Properties predicted by machine learning for materials that may not exist.

Calculations on monoclinic Al₂O₃ (100) covered by cubic C (100) with ML-r2SCAN+rVV10 with HSE06 band edges yield a valence band offset of C with respect to Al₂O₃ of 2.4 eV. With ML-r2SCAN+rVV10 with HSE06 band edges, we obtain for InSe (0001) [P6₃/mmc] covered by tetragonal InGaSb₂ (100) [zincblende (110)], coincidence cell 2 a valence band offset of InGaSb₂ with respect to InSe of 1.2 eV. With ML-r2SCAN+rVV10 with HSE06 band edges, we obtain for hexagonal Si₃N₄ (10-10) covered by half-Heusler YNiSb (110) a valence band offset of YNiSb with respect to Si₃N₄ of 2.2 eV. With ML-r2SCAN+rVV10 with HSE06 band edges, we obtain for cubic Mg₂Sn (110) covered by tetragonal Ga₂AsP (100) [zincblende (110)] a valence band offset of Ga₂AsP with respect to Mg₂Sn of -0.8 eV. Calculations on post-perovskite CaPtO₃ (110) covered by rhombohedral ZnSnO₃ (11-20) with ML-r2SCAN+rVV10 with HSE06 band edges yield a valence band offset of ZnSnO₃ with respect to CaPtO₃ of -1.5 eV. Calculations on orthorhombic ScAlN₂ (010) [wurtzite (10-10)] covered by spinel ZnCr₂O₄ (100) with ML-r2SCAN+rVV10 with HSE06 band edges yield a valence band offset of ZnCr₂O₄ with respect to ScAlN₂ of -0.6 eV. With ML-r2SCAN+rVV10 with HSE06 band edges, we obtain for tetragonal LuPO₄ (110) covered by tetragonal Ba₃SiO₅ (110) a valence band offset of Ba₃SiO₅ with respect to LuPO₄ of 2.2 eV. With ML-r2SCAN+rVV10 with HSE06 band edges, we obtain for tetragonal K₂PdCl₄ (100) covered by cubic Na₂S (111) a valence band offset of Na₂S with respect to K₂PdCl₄ of 1.3 eV. With ML-r2SCAN+rVV10 with HSE06 band edges, we obtain for monoclinic ScTaO₄ (010) covered by monoclinic ScTaO₄ (110) a valence band offset of the film with respect to the substrate of 0.2 eV. Calculations on Fdd2 Ba3P4(010) on R-3 CaMgC2O6(10-14) with ML-r2SCAN+rVV10 with HSE06 band edges yield a valence band offset of Ba₃P₄ with respect to CaMgC₂O₆ of 4.5 eV. Calculations on rhombohedral Al₂O₃ (01-12) covered by hexagonal CaTa₄O₁₁ (10-12) with ML-r2SCAN+rVV10 with HSE06 band edges yield a valence band offset of CaTa₄O₁₁ with respect to Al₂O₃ of 0.5 eV. With ML-r2SCAN+rVV10 with HSE06 band edges, we obtain for orthorhombic K₂S₃ (110) covered by cubic ScN (100) a valence band offset of ScN with respect to K₂S₃ of 0.7 eV.